Crystal, Symmetry, Theory, Result
MnCrTeO6, "P-6m2, #187", ML-r2SCAN+U, electron band mass 1.8 m_e
La2Ru4IrB4, "P4mm, #99", ML-r2SCAN meta-GGA, plasma frequency ωp 3.4 eV